We used a machine-learned model to estimate what the named method would give for every value below; these are not calculations or measurements. Some random noise has been added.

With ML-r2SCAN, the relaxed adhesion energy (work per area to split the interface, minimized over which surface keeps the impurity) for Ga(010) on MgF2(110) (rutile structure) with Al at a dose of 9.3e14 cm^-2 between them (remark: not checked against measurements) is 0.7 J/m2.
Applied to CuZn(110) bonded to CuAl2-type Ni2B(101) with Zr at a dose of 4.2e14 cm^-2 in between (remark: this method has passed no lab check, and failed one on pairs that react), ML-r2SCAN+rVV10 gives the relaxed separation work as about 2.9 J/m2.
The ML-r2SCAN data give the relaxed work of separation for the Sn(100)/Pd2Si(10-11) (Fe2P structure) boundary decorated with S at a dose of 1.0e15 cm^-2 (remark: not checked against measurements) as 0.8 J/m².
The ML-r2SCAN result for the relaxed separation work (lower of the values for leaving the impurity on the film or on the substrate) of the Ni(001)/SiC(110) (zinc blende structure) interface after the addition of 3.7 B atoms per square nanometre (remark: not checked against measurements) is 3.3 J/m².
What does ML-r2SCAN+rVV10 give for the relaxed work of separation of Pd(111)/orthorhombic perovskite-type SrSnO3(001) with 4.3 atoms/nm² of Zr between film and substrate (remark: this method failed a lab check: a work of adhesion's change between two substrates)? 2.6 J/m².
